Estimated by a model fitted to DFT

When a sodium (111)/nickel antimonide (0001) junction is calculated with ML-estimated r²SCAN+rVV10, the W_sep is 1.44 J/m2.
When a tungsten diboride (0001)/platinum silicide (011) junction is calculated with ML-estimated r²SCAN+rVV10, the W_sep is 4.01 J/m2.
We ran ML-estimated r²SCAN+rVV10 on a bismuth iridate (111)/CaIr2P2 (10-10) junction (remark: this method failed a lab check: work of separation) and found that its W_sep is 2.03 J/m2.
When Pm-3m BaMoO3(100) on P42/mnm RuO2(110) is calculated with ML-estimated r²SCAN+rVV10, the W_sep is 2.17 J/m2.
We ran ML-estimated r²SCAN+rVV10 on hafnium (0001) deposited on Ti-terminated lead titanate (100) (remark: this method failed a lab check: a work of adhesion's change between two substrates) and found that its W_sep is 3.11 J/m2.
We ran ML-estimated r²SCAN+rVV10 on a CaPdF6 (01-12)/trigonal germanium dioxide (10-10) junction and found that its W_sep is 1.59 J/m2.
We ran ML-estimated r²SCAN+rVV10 on Sc(0001) on Zr-ended SrZrO3(101) (orthorhombic perovskite structure) (remark: this method failed a lab check: a work of adhesion's change between two substrates) and found that its W_sep is 1.95 J/m2.
We ran ML-estimated r²SCAN+rVV10 on a Mo5Ge3 (101)/ditantalum boride (211) junction and found that its W_sep is 4.47 J/m2.